Approximate values from a learned model for materials that may not exist:

[ML-r2SCAN+rVV10] CaSb4Te7 (0001) surface (space group P-3m1, #164): surface energy σ = 0.2 J/m2
[ML-r2SCAN] Hf8MnCrGaSi (space group P4/mmm), (111) surface: surface energy σ = 2.0 J/m2
[ML-r2SCAN] Pd2CuSn (0 0 1) surface (space group Pmmn, #59): surface energy σ = 1.1 J/m2
[ML-r2SCAN+rVV10] LiHf3N4 (space group I4/mmm), (301) surface: surface energy σ = 1.9 J/m2
[ML-r2SCAN+rVV10] Ta3PdZn2 (20-21) surface (space group P-3m1, #164): surface energy σ = 2.5 J/m2
[ML-r2SCAN+rVV10] Y4CaPt3Sb4 (1 1 0) surface (space group P-43m, #215): surface energy σ = 1.3 J/m2
[ML-r2SCAN] KNb2Fe4P4 (space group I4/mmm), (001) surface: surface energy σ = 0.4 J/m2
[ML-r2SCAN] ZnCr3O4 (0 1 0) surface (space group Pmn2_1, #31): surface energy σ = 0.9 J/m2
[ML-r2SCAN] Ca24LaAg7 (01-12) surface (space group R32, #155): surface energy σ = 0.5 J/m2
[ML-r2SCAN+rVV10] RbSrMg3N3 (11-20) surface (space group R3m, #160): surface energy σ = 1.0 J/m2
[ML-PBEsol] HfIrAg (1 0 1) surface (space group Pnma, #62): surface energy σ = 1.6 J/m2
[ML-r2SCAN+rVV10] Y4ZnSe3 (1 1 1) surface (space group Pm-3m, #221): surface energy σ = 1.1 J/m2
[ML-r2SCAN+rVV10] Sc4AgTe8 (0 0 1) surface (space group Pc, #7): surface energy σ = 0.4 J/m2
[ML-r2SCAN] Fe4CoLuSi4 (1 1 0) surface (space group P4mm, #99): surface energy σ = 2.0 J/m2
[ML-r2SCAN] Ba2HfTi3O7 (space group I4mm), (001) surface: surface energy σ = 0.9 J/m2
[ML-r2SCAN] Mg3Sn2Zn (space group P-3m1), (10-10) surface: surface energy σ = 0.6 J/m2